Values estimated by a neural network for materials that may not exist

Within ML-r²SCAN, Ca$_{2}$SnBi$_{4}$PtAu$_{2}$ (P-4m2, tetragonal) is found to have a bulk modulus of 62 GPa. GeIrF6 (P-31c) was studied in ML-r²SCAN, where its mean electron effective mass equals 9 m_e. the Mg$_{0.125}$Zn$_{0.875}$O/Mg$_{0.0625}$Cd$_{0.25}$Zn$_{0.6875}$O heterojunction, coherently strained to (0001)-oriented ZnO was studied in ML-HSE06 with spin–orbit coupling (remark: this method failed a lab check), where its electron barrier from the first layer into the second equals -0.6 eV. Within ML-r²SCAN and r²SCAN+rVV10, CsRbMg$_{8}$SbAs$_{4}$P (P1, triclinic) is found to have a static dielectric constant of 12.